# ML estimates for real and hypothetical materials (not calculations)

With ML-r2SCAN+rVV10, we obtain for amorphous W81Ti19 oxynitride with 38% N (remark: a learned potential made the glass) an elastic modulus of 95 GPa.
Calculations on amorphous Zr–Hf–O–N (21.8 at.% Zr, 14.5 at.% Hf, 45.9 at.% O and 17.8 at.% N) with ML-r2SCAN+rVV10 (remark: a learned potential made the glass) yield an elastic modulus of 153 GPa.